Estimates from a network trained on simulations for materials that may not exist (not calculations)

With an ML model of the study of adsorption in HSE06+D4 (starting from r²SCAN+rVV10's structures), we obtain for the (100) facet of cubic Er$_2$Ir$_6$B [Fm$\bar{3}$m] an E$_{ads}$ of CO (HSE06+D4) of -2.99 eV. Calculations on C13H14FNO6 [C2/m] (at 300 K) with ML-r²SCAN+rVV10 yield a lattice thermal conductivity without isotope scattering of 1.54 W/(m·K). With ML-r2SCAN meta-GGA, we obtain for monoclinic Sr$_6$Gd$_2$Bi$_3$Pd$_3$O$_{20}$ [P2$_1$/c] a predicted band gap of 0.00 eV. Calculations on monoclinic Ca$_3$SrRu$_2$O$_9$ [C2/c] with ML-r²SCAN and HSE06 yield an optical permittivity ε$_{opt}$ of 4.96. Calculations on the (100) facet of triclinic Ti$_2$Si$_2$O$_7$ [P$\bar{1}$] with ML-RPBE yield a DFT-RPBE adsorption energy E$_{ads}$ of Cl of -1.54 eV. With ML-r²SCAN+rVV10, we obtain for Mg2HgBe2Se5 [P21] a lattice contribution to the thermal conductivity at room temperature (directional average, single isotope per element, r2SCAN + BTE) of 2.61 W/(m·K). Calculations on melt-quenched amorphous cobalt-magnesium-boron (54 at.% Co, 13 at.% Mg and 33 at.% B) with ML-r2SCAN meta-GGA (remark: a learned potential made the glass; the modulus is about 15% above a fully relaxed glass's) yield a Young's modulus E of 174 GPa. With ML-r2SCAN meta-GGA, we obtain for Y5Ge6 [Cmmm] an intrinsic resistivity at 300 K of 53 micro-ohm cm.